LaCuO$_{2}$(11$\bar{2}$0)/GaAs(100) interface, coincidence cell 2
functional: ML-r2SCAN+rVV10 with HSE06 band edges
valence offset (film less substrate): -1.96 eV

KPrS$_{2}$(10$\bar{1}$4)/HgCdTe$_{2}$(100) [zincblende (110)] interface
functional: ML-r2SCAN+rVV10 with HSE06 band edges
remark: 4f levels left out
valence offset (film less substrate): -1.27 eV

K$_{2}$S(111)/Mg$_{3}$NF$_{3}$(100) interface
functional: ML-r2SCAN+rVV10 with HSE06 band edges
valence offset (film less substrate): 0.61 eV

Cu$_{3}$VSe$_{4}$(110)/t-ZrO$_{2}$(101) interface
functional: ML-r2SCAN+rVV10 with HSE06 band edges
valence offset (film less substrate): 3.34 eV

Pnnm CaCl2(100) on P63mc PbI2(0001)
functional: ML-r2SCAN+rVV10 with HSE06 band edges
valence offset (film less substrate): -2.34 eV

CuAlTe$_{2}$(110)/AgGaSe$_{2}$(101) interface
functional: ML-r2SCAN+rVV10 with HSE06 band edges
valence offset (film less substrate): 0.54 eV

HgCdO$_{2}$(100)/BaGeF$_{6}$(11$\bar{2}$0) interface
functional: ML-r2SCAN+rVV10 with HSE06 band edges
valence offset (film less substrate): 4.30 eV

P-4m2 InGaSb2(001) [zincblende (100)] on Pmn21 Cu2MgSiSe4(010)
functional: ML-r2SCAN+rVV10 with HSE06 band edges
valence offset (film less substrate): 1.56 eV

C2/m BiSe2(10-1) on R-3c TeO3(10-11)
functional: ML-r2SCAN+rVV10 with HSE06 band edges
valence offset (film less substrate): 2.89 eV

tetragonal GeO$_{2}$(101)/AlSb(110) interface
functional: ML-r2SCAN+rVV10 with HSE06 band edges
valence offset (film less substrate): -2.86 eV

Fm-3m PbS(100) on I-42d CuAlTe2(110), fit 2
functional: ML-r2SCAN+rVV10 with HSE06 band edges
valence offset (film less substrate): -0.24 eV

InGaP$_{2}$(001) [zincblende (100)]/Bi$_{2}$TeO$_{6}$(010) interface
functional: ML-r2SCAN+rVV10 with HSE06 band edges
valence offset (film less substrate): 1.89 eV

P-3m1 CaMg2Sb2(0001) on P63mc InN(10-10)
functional: ML-r2SCAN+rVV10 with HSE06 band edges
valence offset (film less substrate): 1.22 eV

Aea2 Si2CN4(100) on P31c Si3N4(10-10)
functional: ML-r2SCAN+rVV10 with HSE06 band edges
valence offset (film less substrate): -0.34 eV

InGaAs$_{2}$(100) [zincblende (110)]/La$_{2}$O$_{2}$Se(01$\bar{1}$1) interface
functional: ML-r2SCAN+rVV10 with HSE06 band edges
valence offset (film less substrate): 1.23 eV

CaF$_{2}$(111)/LuNiSb(100) interface
functional: ML-r2SCAN+rVV10 with HSE06 band edges
valence offset (film less substrate): -6.97 eV

Sc$_{2}$S$_{3}$(001)/CdBr$_{2}$(0001) [4H polytype] interface
functional: ML-r2SCAN+rVV10 with HSE06 band edges
valence offset (film less substrate): 2.48 eV

SrSi$_{6}$N$_{8}$(100)/CsCuO(100) interface
functional: ML-r2SCAN+rVV10 with HSE06 band edges
valence offset (film less substrate): -1.47 eV

ZnO$_{2}$H$_{2}$(001)/BaSe(100) interface
functional: ML-r2SCAN+rVV10 with HSE06 band edges
valence offset (film less substrate): -2.12 eV

ZnCl$_{2}$(110)/BAs(110) interface
functional: ML-r2SCAN+rVV10 with HSE06 band edges
valence offset (film less substrate): -3.38 eV

Cs$_{2}$S$_{3}$(110)/t-HfO$_{2}$(100) interface
functional: ML-r2SCAN+rVV10 with HSE06 band edges
valence offset (film less substrate): 2.39 eV

ZnAl$_{2}$O$_{4}$(100)/orthorhombic CsPbBr$_{3}$(010) interface
functional: ML-r2SCAN+rVV10 with HSE06 band edges
valence offset (film less substrate): -3.01 eV

P4/nmm LaOBr(001) on R-3 CaSnF6(01-12)
functional: ML-r2SCAN+rVV10 with HSE06 band edges
valence offset (film less substrate): 3.74 eV

CuBr(110)/SnO(001) interface
functional: ML-r2SCAN+rVV10 with HSE06 band edges
valence offset (film less substrate): -0.58 eV

YF$_{3}$(010)/Cu$_{3}$VSe$_{4}$(100) interface
functional: ML-r2SCAN+rVV10 with HSE06 band edges
valence offset (film less substrate): -5.61 eV

OsSb$_{2}$(101)/Bi$_{2}$Te$_{2}$S(0001) interface
functional: ML-r2SCAN+rVV10 with HSE06 band edges
valence offset (film less substrate): 0.63 eV

Bi$_{2}$TeO$_{6}$(110)/HfSiO$_{4}$(101) interface
functional: ML-r2SCAN+rVV10 with HSE06 band edges
valence offset (film less substrate): 0.29 eV

KNdTe$_{2}$(10$\bar{1}$4)/TiO$_{2}$(100) [P4$_{2}$/mnm] interface
functional: ML-r2SCAN+rVV10 with HSE06 band edges
remark: 4f levels left out
valence offset (film less substrate): 2.83 eV

GdInO$_{3}$(11$\bar{2}$0)/InP(110) interface
functional: ML-r2SCAN+rVV10 with HSE06 band edges
remark: 4f levels left out
valence offset (film less substrate): -1.90 eV

Immm Rb2PtS2(001) on P-4m2 AlInP2(100) [zincblende (110)]
functional: ML-r2SCAN+rVV10 with HSE06 band edges
valence offset (film less substrate): 1.32 eV

Pa-3 FeS2(100) on I4/mcm SrS2(112)
functional: ML-r2SCAN+rVV10 with HSE06 band edges
valence offset (film less substrate): -0.96 eV

NaAlF$_{4}$(010)/Al$_{4}$C$_{3}$(0001) interface
functional: ML-r2SCAN+rVV10 with HSE06 band edges
valence offset (film less substrate): -6.05 eV